Machine-learning estimates, not calculations

Crystal & Method & Remark & Work of separation [J/m²] \\
\hline
BaWO$_{4}$(101) (I4$_{1}$/a)/ZrS$_{2}$(0001) (P-3m1) & ML-predicted r²SCAN+rVV10 & - & 0.26 \\
GdNbO$_{4}$(010) (C2/c)/SrZn$_{2}$P$_{2}$(0001) (P-3m1) & ML-predicted r²SCAN+rVV10 & - & 0.75 \\
TbZn(110) (Pm-3m)/MnSe(100) (Fm-3m) & ML-predicted r²SCAN+rVV10 & this method failed a lab check: work of separation & 1.67 \\
Na(110)/CaMoO$_{4}$(001) stack & ML-predicted r²SCAN+rVV10 & this method failed a lab check: a work of adhesion's change between two substrates & 0.6 \\
Ti$_{3}$AlC$_{2}$(0001) (P6$_{3}$/mmc)/OsAl$_{2}$(101) (I4/mmm) & ML-predicted r²SCAN+rVV10 & this method failed a lab check: work of separation & 3.81 \\
AlTi$_{4}$N$_{3}$(0001) (P6$_{3}$/mmc)/ScSi(111) (Cmcm) & ML-predicted r²SCAN+rVV10 & - & 3.53 \\
AlB$_{2}$(0001) (P6/mmm)/NiTe$_{2}$(0001) (P-3m1) & ML-predicted r²SCAN+rVV10 & - & 0.81 \\
CaTe(100) (Fm-3m)/BaHCl(001) (P4/nmm) & ML-predicted r²SCAN+rVV10 & - & 0.74 \\
Ba$_{2}$MgWO$_{6}$(111) (Fm-3m)/ZnSe(110) (F-43m) & ML-predicted r²SCAN+rVV10 & - & 0.49 \\
Ca(001)/tetragonal zirconia-type HfO$_{2}$(101) stack & ML-predicted r²SCAN+rVV10 & this method failed a lab check: a work of adhesion's change between two substrates & 1.24 \\
LuIr$_{2}$(110) (Fd-3m)/MgPdF$_{6}$(01-12) (R-3) & ML-predicted r²SCAN+rVV10 & this method failed a lab check: work of separation & 5.49 \\
SrCN$_{2}$(01-12) (R-3m)/CdCN$_{2}$(11-20) (R-3m) & ML-predicted r²SCAN+rVV10 & - & 0.98 \\
PtSe$_{2}$(0001) (P-3m1)/MgAu(110) (Pm-3m) & ML-predicted r²SCAN+rVV10 & - & 0.85 \\
Al(110) (Fm-3m)/W(111) (Im-3m) & ML-predicted r²SCAN+rVV10 & - & 4.77 \\
Ni$_{3}$Se$_{2}$(10-11) (R32)/InP(110) (F-43m) & ML-predicted r²SCAN+rVV10 & this method failed a lab check: work of separation & 0.85 \\
Re(0001) (P6$_{3}$/mmc)/PbF$_{2}$(111) (Fm-3m) & ML-predicted r²SCAN+rVV10 & this method failed a lab check: work of separation & 0.85 \\
NiS(11-20) (R3m)/CuAu$_{3}$(110) (Pm-3m) & ML-predicted r²SCAN+rVV10 & - & 1.71 \\
Pt$_{2}$B(0001) (P6$_{3}$/mmc)/BiOF(001) (P4/nmm) & ML-predicted r²SCAN+rVV10 & this method failed a lab check: work of separation & 0.76 \\
P63/mmc SrIn2P2(0001) on P63/mmc YSF(0001) & ML-predicted r²SCAN+rVV10 & - & 0.8 \\
PdHg(101) (P4/mmm)/K$_{2}$PtS$_{2}$(001) (Immm) & ML-predicted r²SCAN+rVV10 & this method failed a lab check: work of separation & 0.42 \\
FePt(001) (P4/mmm)/YSi(001) (Cmcm) & ML-predicted r²SCAN+rVV10 & - & 3.46 \\
Na(110) on CoSi(001) (FeSi structure) & ML-predicted r²SCAN+rVV10 & this method has passed no lab check, and failed one on pairs that react & 1.4 \\
PtAl(110) (P2$_{1}$3)/Ag$_{2}$SeO$_{4}$(011) (Fddd) & ML-predicted r²SCAN+rVV10 & this method failed a lab check: work of separation & 2.16 \\
Rb$_{2}$S$_{3}$(110) (Cmc2$_{1}$)/AgCu$_{2}$PS$_{4}$(010) (Pmn2$_{1}$) & ML-predicted r²SCAN+rVV10 & - & 0.45 \\
HfMo$_{2}$(100) (Fd-3m)/TiAl$_{3}$(001) (I4/mmm) & ML-predicted r²SCAN+rVV10 & - & 4.31 \\
Pm-3m TiRe(110) on Fm-3m RbI(110) & ML-predicted r²SCAN+rVV10 & this method failed a lab check: work of separation & 0.69 \\
Gd$_{2}$BiO$_{2}$(001) (I4/mmm)/Pd$_{7}$Se$_{2}$(001) (P2$_{1}$/c) & ML-predicted r²SCAN+rVV10 & - & 3.34 \\
Pd(111)/C49-type TiSi$_{2}$(010) stack & ML-predicted r²SCAN+rVV10 & this method has passed no lab check, and failed one on pairs that react & 4.58 \\
MgTe(10-10) (P6$_{3}$mc)/NaHoS$_{2}$(10-11) (R-3m) & ML-predicted r²SCAN+rVV10 & - & 0.54 \\
P42/nmc Nb4O5(100) on Fm-3m PbS(110) & ML-predicted r²SCAN+rVV10 & this method failed a lab check: work of separation & 1.89 \\
WC(10-10) (P-6m2)/SrMg(111) (Pm-3m) & ML-predicted r²SCAN+rVV10 & - & 2.55 \\
LaCu$_{2}$(10-11) (P6/mmm)/BaAgP(11-20) (P6$_{3}$/mmc) & ML-predicted r²SCAN+rVV10 & this method failed a lab check: work of separation & 1.49 \\